ML-DFT-r2SCAN predicts that SrB2O4 (Fd-3m, cubic) (at T = 300 K) has an isotopically pure κph of 3.5 W m-1 K-1.
ML-r2SCAN+rVV10 predicts that Zn3Si3Sb2As9P3 (I212121, orthorhombic) has an average lattice thermal conductivity κL at 300 K without isotope scattering (Boltzmann transport equation, r2SCAN) of 8.5 W m-1 K-1.
ML-DFT-r2SCAN gives YB3O6 (Ibam, orthorhombic) an average lattice thermal conductivity κL at 300 K without isotope scattering (Boltzmann transport equation, r2SCAN) of 6.8 W m-1 K-1.
ML-r2SCAN+U gives Ga3GeAsO9 (P1) (at 300 K) an isotopically pure κph of 12.0 W m-1 K-1.
ML-DFT-r2SCAN gives C14H14CdN4O4 (Iba2, orthorhombic) (temperature: 300) an average lattice thermal conductivity κL at 300 K without isotope scattering (Boltzmann transport equation, r2SCAN) of 1.24 W m-1 K-1.
ML-DFT-r2SCAN predicts that LuGaO3 (P63cm, hexagonal) (temperature: 300) has an average lattice thermal conductivity κL at 300 K without isotope scattering (Boltzmann transport equation, r2SCAN) of 14.9 W m-1 K-1.
ML-DFT-r2SCAN gives AuGaS2 (Pbam, orthorhombic) (at T = 300 K) an isotopically pure κph of 5.4 W m-1 K-1.
ML-r2SCAN+rVV10 gives KGeTaO5 (C2/c, monoclinic) an average lattice thermal conductivity κL at 300 K without isotope scattering (Boltzmann transport equation, r2SCAN) of 3.7 W m-1 K-1.
ML-DFT-r2SCAN predicts that GaZrO3 (P-31m, trigonal) (at T = 300 K) has an isotopically pure κph of 13.0 W m-1 K-1.
ML-DFT-r2SCAN predicts that Na3SrB5O10 (P-1, triclinic) (at T = 300 K) has an isotopically pure κph of 1.47 W m-1 K-1.
ML-r2SCAN+rVV10 gives BiCdS2Br (C2/m, monoclinic) an average lattice thermal conductivity κL at 300 K without isotope scattering (Boltzmann transport equation, r2SCAN) of 1.03 W m-1 K-1.
ML-DFT-r2SCAN predicts that Y4U3TiO16 (P-1) has an average lattice thermal conductivity κL at 300 K without isotope scattering (Boltzmann transport equation, r2SCAN) of 5.3 W m-1 K-1.